# Values estimated by a neural network for known or invented materials (not first-principles results)

ML-GW (G0W0@r²SCAN) predicts that Ir2TeS3 (P-1) has a predicted band gap of 0.76 eV. ML-r²SCAN with HSE06 band edges predicts that a Si-for-Ga substitution in Ga₂GeSe (I4̄2d) (at the allowed chemical potentials that minimize its formation energy) (remark: further charges may be stable) has a formation energy (EF = Eg/2) of 0.91 eV. ML-r²SCAN with HSE06 band edges predicts that GaP (110) covered by La₂Ni₃ (remark: this method failed a lab check) has an electron injection barrier of 1.19 eV. ML-r2SCAN meta-GGA gives amorphous Si62Ta38 oxide (remark: a learned potential made the glass) a static dielectric constant of 7.35.